Properties predicted by machine learning for known or invented materials

[ML-DFT-r2SCAN] Zn13TeS12 [R-3, rhombohedral]: high-frequency dielectric constant ε∞ (r2SCAN) = 5.93
[ML-DFT-r2SCAN] CuSi4Ni2Ge2O15 [C2, monoclinic]: high-frequency dielectric constant ε∞ (r2SCAN) = 3.36
[ML-DFT-r2SCAN] AgLuS2 [P6_3/mmc, hexagonal]: ε_inf = 5.80
[ML-DFT-r2SCAN] In3TaPo4 [I-43m, cubic]: high-frequency dielectric constant ε∞ (r2SCAN) = 13.4